Machine-learning estimates, not calculations

surrogate HSE06 gives Se on O's site next to Sn on Ge's site in alpha-quartz GeO2 a binding energy at E_F = the conduction band's bottom of 0.09 eV.
ML-HSE06 predicts that F on As's site next to N on As's site in zinc-blende GaAs (space group F-43m) has a reaction energy gain for F_As(+2) + N_As(0) → F_As–N_As(+2) of 0.31 eV.